Every entry in this file is a machine-learned estimate of what the listed functional would return, not a calculated or measured result. Some random noise has been added.

The E$_b$ (neutral pair from neutral constituents, energy cost of separating the pair) obtained with ML-predicted HSE06 for the Pd$_{Zn}$-Na$_{i}$ associate in wurtzite ZnO (P6$_3$mc) is 2.2 eV.
If ML-predicted HSE06 is used for a vacancy of Ca next to interstitial B in CaF2 (Fm-3m), the resulting binding energy (positive if they attract) (between neutral defects) is about 11.88 eV.
For the Pd interstitial neighboring a F-on-O substitution in rutile TiO2, the association energy (positive = bound) for neutral pair from neutral constituents expected from ML-predicted HSE06 is about -0.3 eV.
The ML-predicted HSE06 data give the neutral complex binding energy for a defect pair in 1L WS2 with an extra manganese atom on the monolayer next to the carbon-on-S substitution as 3.5 eV.
The binding energy of the complex (energy cost of separating the pair) for neutral defects that ML-predicted HSE06 assigns to a pair made of a scandium interstitial defect and iron replacing indium in CuAu-type In0.5Ga0.5As (an ordered alloy) is about 1.2 eV.
Property: association energy (neutral pair from neutral constituents, energy cost of separating the pair); system: the titanium–strontium complex (Ti(i)–Sr(Zn)) in B4 zinc(II) oxide; ML-predicted HSE06 value: 0.6 eV.
System: the 1NN complex of substitutional tantalum on the W site with substitutional boron on the W site in 1L WS2; functional: ML-predicted HSE06; pair binding energy (neutral charge states, negative if unbound): about 1.3 eV.
Q: What is the ML-predicted HSE06 binding energy (positive if bound) for neutral pair from neutral constituents for a vacancy on the cadmium sublattice paired with a sodium interstitial defect in cubic cadmium telluride? A: 2.5 eV.
For reference, the ML-predicted HSE06 binding energy (energy released when two neutral defects form a neutral pair) for a single cobalt adatom immediately neighbouring silicon substituting for Se in 1L WSe2 is 2.4 eV.
The ML-predicted HSE06 functional places the binding energy of the complex (neutral defects, positive means attraction) for the (P_{O} + Ti_{i}) complex in rhombohedral lanthanum aluminate (R-3c) at about 5.0 eV.
ML-predicted HSE06 puts the binding energy for neutral defects (isolated defects minus complex) for the C-Mo pair (Cᵢ–Mo_Hf) in m-hafnium oxide at 1.9 eV.
